Approximate values: calculated results with some random noise added.

The approximate r²SCAN with hybrid band edges result for the valence band offset of GaN with respect to La₀.₇Ta₀.₃O₁.₈ of a-La₀.₇Ta₀.₃O₁.₈ deposited on GaN (remark: a learned potential made the glass) is about 0.52 eV.
Result for the vacancy-sulfur pair (V_In–S_P) in indium phosphide (InP) (remark: S_P–v_In can rearrange into a lower defect; v_In(0) can rearrange into a lower defect; the host may rearrange around v_In(0); v_In can rearrange into a lower defect), approximate HSE06 level, pairing energy for neutral defects (positive means attraction): 1.5 eV.
Property: pairing energy for Ba_Hf⁰ + La_Hf⁰ → (Ba_Hf–La_Hf)⁰ (positive means attraction); system: the lanthanum-barium pair (La_Hf–Ba_Hf) in m-hafnium oxide (remark: the host may rearrange around Ba_Hf–La_Hf(0); the host may rearrange around Ba_Hf(0)); approximate PBE0 value: 0.5 eV.
For a system consisting of Se in place of N at the interface of AlN on GaN(0001) (2.85×10¹⁴ per cm²), the approximate r2SCAN substitutional impurity energy on the nitrogen site in the bulk region of AlN, referenced to the principal interface site is about 0.8 eV.
The approximate r2SCAN data give the solute–vacancy binding energy E_b (E_b > 0 for attraction) for vacancy-mediated manganese diffusion on the copper sublattice in copper (Cu) as 0.12 eV.
Going by approximate r2SCAN, the activation energy for diffusion for In migration by the vacancy mechanism in Ta (Im-3m, bcc, on Ta's site, paired with a vacancy of Ta) should be about 3.6 eV.
System: a film of Ni on InGaAs₂(001) (remark: this method failed a lab check: a barrier's change between two contacts on one III–V crystal; this method failed a lab check: a barrier's change between two nitrides or other such compounds on Si or Ge); functional: approximate r²SCAN with HSE06 band edges; barrier height Φ_Bp: about 0.31 eV.
